A fitted model's guesses for materials that may not exist.

[ML-r²SCAN with HSE06 band edges] Ru3Al2Si3 in #2, substitutional beryllium impurity at the aluminum site (Be_Al), in the growth limit that most favours this defect (remark: further charges may be stable): E_form (EF at midgap) = -0.10 eV
[ML-r²SCAN+U] ScFeCuReO6 in P-1: estimated energy gap = 0.53 eV
[ML-r²SCAN, quasi-harmonic to first order] Re5Ni3W9 in #162: r2SCAN-calculated average linear thermal expansivity at room temperature = 5.6 10⁻⁶/K
[ML-r²SCAN] Pb2SrPuO6 in #12: effective mass (holes) = 3.9 m0